Estimates, from a fitted model

For each compound: ML-estimated highest phonon frequency [cm⁻¹]; ML-estimated volume per atom [Å³]; ML-estimated Debye temperature [kelvin]; ML-estimated heat of formation [eV atom⁻¹]
In₂PtS₄, 363, 21.9, 217, -0.65
Na₂SiS₃, 593, 22.7, 288, -1.23
P213 Rb2Mg2Te3O12, 871, 14.27, 387, -1.79
Sr₂VInN₄, 850, 15.62, 378, -0.95
K₆Pr₂Eu₆Pt₃, 146, 42.4, 128, -0.40
F₄KOP, 1085, 15.07, 260, -2.93
KMnGaSb2, 241, 28.9, 185, -0.38
Ni₂InNbO₆, 760, 10.94, 487, -1.98
Mg₂V₀.₂₃P₁.₇₇O₇, 1199, 11.44, 648, -2.85
VNiBiO₅, 909, 12.92, 351, -1.78
R-3m HfNF, 695, 12.28, 414, -2.84
HoAlO₂.₈₅S₀.₁₅, 759, 10.77, 571, -3.69
NaAg₃(IrO₃)₂, 668, 13.10, 245, -0.74
TbAuCu, 185, 19.29, 223, -0.56
P63/mcm Cd5As3F, 260, 22.1, 193, -0.45
Sr₀.₉₂Ba₀.₀₈MoO₄, 888, 14.72, 348, -2.68
Cs₂TcNO₂F₅, 1259, 19.38, 151, -2.07
Fm-3m LaPb, 111, 32.8, 170, -0.75
Co₄Ru₂O₉, 717, 10.33, 432, -1.26
Nd₂NaSnO₆, 663, 13.58, 417, -2.92
AlSb0.5P0.5, 425, 24.3, 368, -0.49
YVS₄, 479, 22.0, 292, -1.42
TiFeBi0.43Nd0.57PbO6, 729, 12.62, 359, -2.34
AgPb2Cl5, 214, 25.4, 151, -1.09